Surrogate-model predictions

estimated HSE06 run on h-boron nitride in P6₃/mmc, no. 194, (P_{B}–Si_{B}) defect complex finished: E_bind for neutral defects (isolated defects minus complex) = 0.68 eV
ML-HSE06 run on monoclinic ZrO2 in P21/c, Al on Zr's site next to In on Zr's site finished: E_bind for Al_{Zr}′ + In_{Zr}′ ⇌ (Al_{Zr}-In_{Zr})′′ (isolated defects minus complex) = 0.02 eV
estimated HSE06 run on HfZrO4 in Pc, Ge on Hf's site next to interstitial H, an ordered alloy (remark: shallow levels aren't counted) finished: trap level Et − Ev (-/+) = 3.71 eV
ML-predicted HSE06 run on gallium nitride, (V_{N}–Liᵢ) defect complex finished: E_bind for neutral defects (isolated defects minus complex) = 1.3 eV
estimated r2SCAN run on θ-aluminum oxide in C2/m, no. 12, diffusion of interstitial tellurium, q = +2 finished: migration barrier = 0.81 eV
surrogate HSE06 run on o-hafnia in Pca2₁, no. 29, (Be_{Hf}–C_{O}) defect complex finished: E_bind for Be_{Hf}′′ + C_{O}′′ ⇌ (Be_{Hf}-C_{O})′′′′ (isolated defects minus complex) = -0.68 eV
ML-predicted HSE06 run on C-type yttria, (Cl_{O}–V_{O}) defect complex (remark: shallow levels aren't counted) finished: trap level Et − Ev (-/0) = 5.27 eV
ML-predicted HSE06 run on cassiterite (tin dioxide), (La_{Sn}–Se_{O}) defect complex (remark: shallow levels aren't counted) finished: trap level Et − Ev (-/+) = 1.64 eV
ML-HSE06 run on diamond (carbon), (Lu_{C}–Sn_{C}) defect complex finished: E_bind for Lu_{C}′ + Sn_{C}× ⇌ (Lu_{C}-Sn_{C})′ (isolated defects minus complex) = -0.2 eV
estimated r2SCAN run on Si2N2O in Cmc21, As migration by the interstitial mechanism, orthorhombic, charge +3 finished: migration barrier = 1.03 eV
estimated HSE06 run on 4H-silicon carbide, (Sc_{Si}–Ti_{C}) defect complex finished: E_bind for Sc_{Si}′ + Ti_{C}× ⇌ (Sc_{Si}-Ti_{C})′ (isolated defects minus complex) = 0.09 eV
surrogate HSE06 run on beta-gallium(III) oxide, (N_{O}–Sn_{Ga}) defect complex (remark: shallow levels aren't counted) finished: trap level Et − Ev (+/2+) = 1.1 eV
estimated HSE06 run on zinc-blende Si₀.₅Ge₀.₅, (Ru_{Ge}–Crᵢ) defect complex, compositionally ordered alloy finished: E_bind for Ru_{Ge}× + Crᵢ× ⇌ (Ru_{Ge}-Crᵢ)× (isolated defects minus complex) = 1.11 eV
estimated r2SCAN run on BeO in P63mc, Ti migration by the interstitial mechanism, wurtzite, charge +1 finished: migration barrier = 1.46 eV
surrogate r2SCAN run on CdTe in F-43m, W migration by the interstitial mechanism, zinc-blende, charge 0 finished: migration barrier = 0.93 eV
ML-HSE06 run on ZrSiO4 in I41/amd, K on Zr's site next to interstitial K finished: E_bind for K_{Zr}′′′ + Kᵢ• ⇌ (K_{Zr}-Kᵢ)′′ (isolated defects minus complex) = 1.59 eV
ML-predicted HSE06 run on bixbyite In2O3 in Ia-3, vacancy of In next to interstitial O finished: E_bind for V_{In}′ + Oᵢ× ⇌ (V_{In}-Oᵢ)′ (isolated defects minus complex) = 1.61 eV
estimated HSE06 run on quartz (silica) in P3₂21, no. 154, (Be_{Si}–Hᵢ) defect complex (remark: shallow levels aren't counted) finished: trap level Et − Ev (0/+) = 0.83 eV
surrogate HSE06 run on hafnium silicate in I4₁/amd, no. 141, (Sn_{Si}–V_{Si}) defect complex finished: E_bind for Sn_{Si}′′ + V_{Si}′′′′ ⇌ (Sn_{Si}-V_{Si})′′′′′′ (isolated defects minus complex) = -1.56 eV
ML-estimated r2SCAN run on fluorite-type cobalt disilicide in Fm3̄m, no. 225, palladium–vacancy pair moving on the silicon sublattice finished: migration barrier = 1.83 eV
ML-r2SCAN run on LiTaO3 in R3c, Sn migration by the interstitial mechanism, rhombohedral, charge +4 finished: migration barrier = 2.98 eV
ML-predicted HSE06 run on germanium, (Te_{Ge}–Liᵢ) defect complex finished: E_bind for Te_{Ge}•• + Liᵢ• + 2 e⁻ ⇌ (Te_{Ge}-Liᵢ)• (isolated defects minus complex) = 0.06 eV
surrogate HSE06 run on cubic calcium fluoride, (C_{F}–S_{F}) defect complex finished: E_bind for neutral defects (isolated defects minus complex) = 3.57 eV
ML-estimated r2SCAN run on titanium nitride, molybdenum–vacancy pair moving on the nitrogen sublattice finished: migration barrier = 3.79 eV
surrogate HSE06 run on zinc-blende GaAs in F-43m, Se on As's site next to a vacancy of Ga finished: E_bind for Se_{As}• + V_{Ga}′′ ⇌ (Se_{As}-V_{Ga})′ (isolated defects minus complex) = 1.17 eV